{"compound": "Ho/Ga2AsSb (001) metal-semiconductor junction", "method": "ML-DFT-r2SCAN", "γ_int [J/m^2]": -3.36}
{"compound": "Ti3W6Co", "space_group": "P4/mmm", "method": "ML-PBEsol + SOC", "electron-phonon resistivity at 300 K [μΩ cm]": 22.5}
{"compound": "P63mc ZnO (10-10)/C2/c NdNbO4 (110) junction", "method": "ML-r2SCAN+rVV10", "remark": "this method failed a lab check", "interface separation energy [J/m^2]": 1.42}
{"compound": "Sc4(Ir4O10)(SeO4)4", "space_group": "P-1", "method": "ML-DFT-r2SCAN", "mh* [mₑ]": 4.2}